Output of a DFT surrogate for real and hypothetical materials (not calculations):

We ran ML-r2SCAN+rVV10 on tetragonal sodium calcium magnesium antimonide Na₂CaMgSb₂ (P4̄m2, tetragonal) and found that its energy difference between the first and second conduction bands is 0.32 eV.

When triclinic Mg₃Ga₁₂AgTe₅As₁₁ (P1̄, triclinic) is calculated with ML-r2SCAN+rVV10, the energy difference between the first and second conduction bands is 0.47 eV.

When FrCsK4Rb6Cl12 (P-1) is calculated with ML-r2SCAN+rVV10, the energy difference between the first and second conduction bands is 1.00 eV.

When SbNF2 (P21/c) is calculated with ML-r2SCAN+rVV10, the energy difference between the first and second conduction bands is 0.12 eV.

When rhombohedral barium calcium tin sulfide BaCa₂SnS₄ (R3̄m, rhombohedral) is calculated with ML-r2SCAN+rVV10, the energy difference between the first and second conduction bands is 0.51 eV.

When monoclinic thallium barium protactinium selenide Tl₃Ba₂PaSe₆ (C2/m, monoclinic) is calculated with ML-r2SCAN+rVV10, the energy difference between the first and second conduction bands is 0.05 eV.

We ran ML-r²SCAN on orthorhombic sodium strontium bromide NaSrBr₃ (Cmcm, orthorhombic) and found that its energy difference between the first and second conduction bands is 0.60 eV.

When triclinic Rb₂SeCl₆ (P1̄, triclinic) is calculated with ML-r2SCAN+rVV10, the energy difference between the first and second conduction bands is 0.48 eV.